Properties predicted by machine learning for known or invented materials (not calculations)

## rhombohedral Ga$_{3}$FeO$_{6}$ (space group R3, no. 146)
ML-DFT-r2SCAN results
formation energy: -1.95 eV/atom

## BaCaLa6Sc4Mg4Ga8H6 (space group P4mm)
ML-DFT-r2SCAN results
predicted band gap: 0.00 eV

## Co(0001) on scheelite-structured SrMoO$_{4}$(001)
ML-r2SCAN+rVV10 with HSE06 band edges results
electron barrier: 0.98 eV

## (010) monoclinic SnAg$_{2}$GeSe$_{3}$S surface (space group Cm, no. 8)
ML-DFT-r2SCAN results
adsorption energy of O by r2SCAN: 1.25 eV

## crystalline IrWC$_{2}$ in contact with a-HfO$_{2}$
ML-DFT-r2SCAN results
remark: a learned potential made the glass
unrelaxed work of separation: 1.69 J/m²

## Th2CuGe3 (space group Cmmm)
ML-DFT-r2SCAN results
predicted band gap: 0.00 eV

## orthorhombic CaZn$_{2}$Ag$_{4}$TePd (space group Cmcm, no. 63)
ML-DFT-r2SCAN results
shear modulus: 22.3 GPa

## tetragonal NbTbLiCsO$_{5}$ (space group P4/nmm, no. 129), substitutional iron impurity at the terbium site
ML-r2SCAN with HSE06 band edges results
remark: further charges may be stable; 4f levels left out
transition level above valence band (0/-1): 3.15 eV